Surrogate-model predictions

Crystal; Method; Remark; Result
P6/mmm YSi2(11-20) on P63/m Nb3Se4(10-10); ML-r2SCAN+rVV10; -; ideal work of separation (W_sep) 1.28 J/m2
fcc Cu (111)/orthorhombic BaAg2 (121); ML-r2SCAN+rVV10; -; ideal work of separation (W_sep) 1.94 J/m2
trigonal Ti2O (0001)/orthorhombic V2B3 (010); ML-r2SCAN+rVV10; -; ideal work of separation (W_sep) 5.04 J/m2
tetragonal BaNb4O6 (001)/cubic NaCl (110); ML-r2SCAN+rVV10; this method failed a lab check: work of separation; ideal work of separation (W_sep) 0.77 J/m2
rhombohedral NaHF2 (01-12)/rhombohedral MgCN2 (01-12); ML-r2SCAN+rVV10; -; ideal work of separation (W_sep) 0.89 J/m2
Imma Ca3GeO(121) on Pm-3m TlCl(110); ML-r2SCAN+rVV10; -; ideal work of separation (W_sep) 1.02 J/m2
orthorhombic IrGe (001)/hexagonal PdTe (10-10); ML-r2SCAN+rVV10; -; ideal work of separation (W_sep) 2.1 J/m2
β-Mn-type Mo3Al2C (100)/CsCl-type VTc (100); ML-r2SCAN+rVV10; -; ideal work of separation (W_sep) 6.13 J/m2
I4/m Ti5Te4(100) on P-6m2 WN(0001); ML-r2SCAN+rVV10; -; ideal work of separation (W_sep) 1.87 J/m2
L12 VRh3 (100)/body-centered cubic W (110); ML-r2SCAN+rVV10; -; ideal work of separation (W_sep) 6.33 J/m2
tetragonal Zr3Te (101)/orthorhombic IrSi (010); ML-r2SCAN+rVV10; -; ideal work of separation (W_sep) 3.67 J/m2
rutile-type IrO2 (101)/hexagonal La10Si8O3 (10-10); ML-r2SCAN+rVV10; -; ideal work of separation (W_sep) 3.6 J/m2
cubic Ba3SnO (100)/cubic GaP (100); ML-r2SCAN+rVV10; this method failed a lab check: work of separation; ideal work of separation (W_sep) 1.86 J/m2
Re (0001)–ZnTiO3 (0001) interface; ML-r2SCAN+rVV10; this method failed a lab check: a work of adhesion's change between two substrates; separation work 1.34 J/m2
Fm-3m Ag(100) on Fm-3m K2S(111); ML-r2SCAN+rVV10; this method failed a lab check: work of separation; ideal work of separation (W_sep) 0.33 J/m2
cubic TmMg (100)/AlB2-type YbSi2 (10-11); ML-r2SCAN+rVV10; -; ideal work of separation (W_sep) 2.47 J/m2
hexagonal MnTe (0001)/cubic Ge (111); ML-r2SCAN+rVV10; -; ideal work of separation (W_sep) 1.2 J/m2
I4/mcm TiSb2(112) on P42/mnm SnO2(101); ML-r2SCAN+rVV10; this method failed a lab check: work of separation; ideal work of separation (W_sep) 2.08 J/m2
TiAl (101)–Na2O (110) interface; ML-r2SCAN+rVV10; this method failed a lab check: a work of adhesion's change between two substrates; separation work 1.38 J/m2
CuZn (110)–HfSi2 (101) interface; ML-r2SCAN+rVV10; this method has passed no lab check, and failed one on pairs that react; separation work 2.47 J/m2
Fd-3m LaPt2(111) on Pm-3m LiTl(110); ML-r2SCAN+rVV10; -; ideal work of separation (W_sep) 1.89 J/m2
face-centered cubic Pt (100)/tetragonal AcOBr (001); ML-r2SCAN+rVV10; this method failed a lab check: work of separation; ideal work of separation (W_sep) 0.71 J/m2
P21/c Pd7Se2(001) on Fd-3m C(100); ML-r2SCAN+rVV10; this method failed a lab check: work of separation; ideal work of separation (W_sep) 3.98 J/m2
hexagonal CdSe (10-10)/orthorhombic Ca2Si (100); ML-r2SCAN+rVV10; -; ideal work of separation (W_sep) 1.27 J/m2
Pm-3m AuZn(111) on R-3 Pd20Te7(11-20); ML-r2SCAN+rVV10; -; ideal work of separation (W_sep) 2.46 J/m2
tetragonal Sn (101)/trigonal TiS2 (0001); ML-r2SCAN+rVV10; this method failed a lab check: work of separation; ideal work of separation (W_sep) 0.76 J/m2
trigonal CaMg2Sb2 (0001)/monoclinic MnPS3 (001); ML-r2SCAN+rVV10; -; ideal work of separation (W_sep) 0.4 J/m2
orthorhombic Ag3Sn (100)/trigonal AgScSe2 (10-10); ML-r2SCAN+rVV10; this method failed a lab check: work of separation; ideal work of separation (W_sep) 0.88 J/m2
cubic V3Sn (100)/orthorhombic CuSe2 (010); ML-r2SCAN+rVV10; -; ideal work of separation (W_sep) 2.89 J/m2
hexagonal Hf (0001)/orthorhombic InI (010); ML-r2SCAN+rVV10; this method failed a lab check: work of separation; ideal work of separation (W_sep) 1.64 J/m2
V (110)–diamond-type C (110) interface; ML-r2SCAN+rVV10; this method failed its lab check; separation work 7.2 J/m2
P6/mmm TiB2(10-11) on P-6m2 MoC(10-10); ML-r2SCAN+rVV10; -; ideal work of separation (W_sep) 4.48 J/m2